Estimated by a model fitted to DFT

{"compound": "monoclinic HfO2", "system": "Nb_Hf-Nb_Hf pair", "method": "ML-predicted HSE06", "remark": "shallow levels aren't counted", "E(+2/+1) − E_VBM [eV]": 3.51}
{"compound": "zinc-blende AlAs", "system": "Fe-on-Al substitution immediately neighbouring a single Li atom replacing Al", "method": "surrogate HSE06", "energy gain upon Fe_Al(0) + Li_Al(-2) → Fe_Al–Li_Al(-2) [eV]": 0.11}
{"compound": "cubic Y2O3", "system": "B on Y's site next to Ge on Y's site", "method": "ML-estimated HSE06", "remark": "shallow levels aren't counted", "transition level above valence band (+1/-1) [eV]": 3.64}
{"compound": "diamond cubic Si", "system": "substitutional Mg on the Si sublattice next to a F_i interstitial", "method": "ML-estimated HSE06", "energy gain upon Mg_Si(-1) + F_i(+1) → Mg_Si–F_i(0) [eV]": 1.67}
{"compound": "β-Si3N4", "system": "one In atom in place of a host Si atom immediately neighbouring C occupying one Si site", "method": "ML-estimated HSE06", "remark": "shallow levels aren't counted", "0/-1 level relative to the VBM [eV]": 1.23}
{"compound": "hexagonal La2O3", "system": "molybdenum at a lanthanum site next to an oxygen interstitial", "method": "ML-estimated HSE06", "remark": "shallow levels aren't counted", "transition level above valence band (-3/-4) [eV]": 5.03}
{"compound": "4H-SiC", "space_group": "P6₃mc, no. 186", "system": "vacancy-mediated vanadium diffusion on the Si sublattice, -1 charge state", "method": "estimated r²SCAN", "migration barrier [eV]": 4.6}
{"compound": "monoclinic ZrO2", "space_group": "P21/c", "system": "Ta on Zr's site next to Te on O's site", "method": "estimated HSE06", "remark": "shallow levels aren't counted", "energy of the +5/+3 transition above the valence band top [eV]": 1}
{"compound": "bixbyite In2O3", "system": "complex of Be on the In site and Be on the In site", "method": "surrogate HSE06", "remark": "shallow levels aren't counted", "energy of the 0/-1 transition above the valence band top [eV]": 1.7}
{"compound": "zinc-blende InP", "space_group": "F-43m", "system": "Ga replacing a P atom next to Ga in place of one P atom", "method": "estimated HSE06", "binding energy associated with Ga_P(+1) + Ga_P(+1) → Ga_P–Ga_P(+2) [eV]": 1.03}
{"compound": "rutile TiO2", "system": "nearest-neighbour pair of Si on the Ti sublattice and substitutional Mn on the Ti site", "method": "ML-HSE06", "equilibrium binding energy at the host's own trapped hole's level [eV]": 0.09}
{"compound": "orthorhombic Si2N2O", "system": "phosphorus substituting for silicon paired with substitutional zirconium on the silicon sublattice", "method": "ML-HSE06", "binding energy (positive if they attract) (between neutral defects) [eV]": 0.98}
{"compound": "wurtzite GaN", "system": "complex of silver substituting for gallium and boron substituting for gallium", "method": "ML-predicted HSE06", "remark": "shallow levels aren't counted", "transition level above valence band (-1/-2) [eV]": 1.75}
{"compound": "CaF2", "space_group": "Fm-3m", "system": "Hf hopping via vacancies, fluorite-type, on Ca's site, paired with a vacancy of Ca, charge -2", "method": "ML-predicted HSE06", "migration barrier [eV]": 2.48}
{"compound": "crystalline InGaZnO4, with Ga and Zn ordered in rows", "system": "oxygen interstitial beside a vacancy on the zinc site", "method": "surrogate HSE06", "binding energy (attraction positive) for v_Zn(-1) + O_i(0) → v_Zn–O_i(-1) [eV]": 1.63}
{"compound": "HfZrO4", "space_group": "Pc", "system": "C_Zr substitutional defect and Na substituting for Zr side by side, an ordered alloy", "method": "ML-estimated HSE06", "binding energy (positive if they attract) (C_Zr(-4) + Na_Zr(-3) → C_Zr–Na_Zr(-7)) [eV]": -1.08}